Estimated by a model fitted to DFT

| Crystal | Space group | Case | Functional | Remark | Result |
|---|---|---|---|---|---|
| rutile tin(IV) oxide | - | Liᵢ–Hᵢ pair | surrogate hybrid DFT (HSE06) | - | pair binding energy (positive means attraction) for neutral pair from neutral constituents -0.24 eV |
| monoclinic hafnium dioxide | P2₁/c | Nᵢ–Va(O) pair | surrogate hybrid DFT (HSE06) | shallow levels aren't counted | ε(-1/-3) − Ev 5.23 eV |
| bixbyite indium sesquioxide | Ia3̄ | Mnᵢ–Va(In) pair | ML-estimated hybrid DFT (HSE06) | - | pair binding energy (positive means attraction) for Va(In)× + Mnᵢ••• ⇌ (Va(In)–Mnᵢ)••• 2.97 eV |
| wurtzite zinc monoxide | P6₃mc | Si(Zn)–Se(O) pair | ML-predicted hybrid DFT (HSE06) | - | pair binding energy (positive means attraction) for Fermi energy at mid-gap -0.31 eV |
| wurtzite AlN | P63mc | Si on Al's site next to interstitial Fe | surrogate hybrid DFT (HSE06) | shallow levels aren't counted | ε(+3/+2) − Ev 0.55 eV |
| tetragonal zirconium oxide | P4₂/nmc | Agᵢ diffusion, doubly positive | ML-DFT (r2SCAN) | - | migration barrier 1.87 eV |
| zinc-blende SiGe | - | Sc(Ge)–Ru(Ge) pair, ordered alloy phase | surrogate hybrid DFT (HSE06) | - | pair binding energy (positive means attraction) for Ru(Ge)• + Sc(Ge)′ ⇌ (Ru(Ge)–Sc(Ge))× 0.5 eV |
| corundum (aluminium oxide) | - | Hf(Al)–As(Al) pair | ML-predicted hybrid DFT (HSE06) | - | pair binding energy (positive means attraction) for neutral pair from neutral constituents 1.96 eV |
| bixbyite scandium(III) oxide | - | Cᵢ–F(O) pair | estimated hybrid DFT (HSE06) | shallow levels aren't counted | Ec − ε(-2/-3) 0.33 eV |
| cubic gallium monophosphide | - | Si(Ga)–C(Ga) pair | ML-predicted hybrid DFT (HSE06) | - | pair binding energy (positive means attraction) for neutral pair from neutral constituents 1.17 eV |
| zinc-blende GaSb | F-43m | Cd on Ga's site next to interstitial Cu | estimated hybrid DFT (HSE06) | - | pair binding energy (positive means attraction) for neutral pair from neutral constituents 1.11 eV |
| 3C-carborundum | - | Cuᵢ–Ru(C) pair | ML-estimated hybrid DFT (HSE06) | - | pair binding energy (positive means attraction) for Ru(C)•• + Cuᵢ• ⇌ (Ru(C)–Cuᵢ)••• 0.22 eV |
| hafnium zirconate (HfZrO₄) | Pc | Hᵢ–Ag(Hf) pair, ordered alloy phase | estimated hybrid DFT (HSE06) | shallow levels aren't counted | Ec − ε(0/-1) 4.21 eV |
| diamond (carbon) | - | Va(C)–B(C) pair | ML-hybrid DFT (HSE06) | - | pair binding energy (positive means attraction) for B(C)′ + Va(C)• ⇌ (B(C)–Va(C))× 3.13 eV |
| InGaZnO4 | P2/m | Ge on Ga's site next to interstitial Li, an ordered alloy | ML-predicted hybrid DFT (HSE06) | - | pair binding energy (positive means attraction) for Ge(Ga)• + Liᵢ• ⇌ (Ge(Ga)–Liᵢ)•• -0.34 eV |
| fluorite-type nickel disilicide | Fm3̄m | migration of the N(Ni)–Va(Ni) pair | surrogate DFT (r2SCAN) | - | migration barrier 2.96 eV |
| hexagonal La2O3 | P-3m1 | Mg on La's site next to interstitial Cr | ML-hybrid DFT (HSE06) | shallow levels aren't counted | Ec − ε(-2/-3) 0.02 eV |
| diamond cubic elemental silicon | - | Coᵢ–Au(Si) pair | estimated hybrid DFT (HSE06) | - | pair binding energy (positive means attraction) for Au(Si)′ + Coᵢ• ⇌ (Au(Si)–Coᵢ)× 1.04 eV |
| bulk 2H-molybdenum(IV) sulfide | P6₃/mmc | Hᵢ diffusion, singly positive | ML-estimated DFT (r2SCAN) | - | migration barrier 0.57 eV |
| diamond-cubic germanium | - | S(Ge)–Pt(Ge) pair | ML-estimated hybrid DFT (HSE06) | - | pair binding energy (positive means attraction) for neutral pair from neutral constituents 1.54 eV |
| Cu2O | Pn-3m | B migration by the interstitial mechanism, cuprite, charge +1 | estimated hybrid DFT (HSE06) | - | migration barrier 0.89 eV |
| h-boron nitride | - | Niᵢ–Ag(B) pair | estimated hybrid DFT (HSE06) | - | pair binding energy (positive means attraction) for Ag(B)′ + Niᵢ• ⇌ (Ag(B)–Niᵢ)× 3.3 eV |
| wurtzite gallium mononitride | - | Hf(Ga)–Fe(Ga) pair | surrogate hybrid DFT (HSE06) | - | pair binding energy (positive means attraction) for Fe(Ga)× + Hf(Ga)• ⇌ (Fe(Ga)–Hf(Ga))• 0.09 eV |
| ZB gallium monoarsenide | - | P(As)–O(As) pair | ML-hybrid DFT (HSE06) | - | pair binding energy (positive means attraction) for neutral pair from neutral constituents 0.12 eV |